Estimated by a model fitted to DFT

Within estimated r2SCAN, Cu migration by the interstitial mechanism in TiO2 (I41/amd) (anatase, charge +3) is found to have a rate-limiting migration barrier of 1.15 eV.
N_O–V_O pair carrying total charge +3 in quartz-type GeO2 was studied in ML-estimated HSE06, where its long-range migration barrier equals 2.59 eV.
Cr atom at an interstitial site [+2] in polar orthorhombic HfO2 was studied in ML-estimated r2SCAN, where its long-range migration barrier equals 2.86 eV.
Interstitially diffusing Pd in charge state +3 in wurtzite ZnO was studied in ML-estimated r2SCAN, where its long-range migration barrier equals 0.95 eV.